Rough figures, taken from calculations and perturbed at random

Q: What does approximate DFT-HSE06 give for the fluorine–magnesium complex (F_O–Mg_Hf) in ferroelectric orthorhombic HfO2 (remark: the host may rearrange around F_O–Mg_Hf(+2); a lower state of F_O–Mg_Hf(+2) may be missing; the host may rearrange around F_O–Mg_Hf(+1))?
A: The (+2/+1) CTL above the VBM is 0.65 eV.

Task: estimate the approximate DFT-HSE06 result for O on C's site in 4H-SiC (P63mc).
Answer: (+2/+1) CTL above the VBM 2.5 eV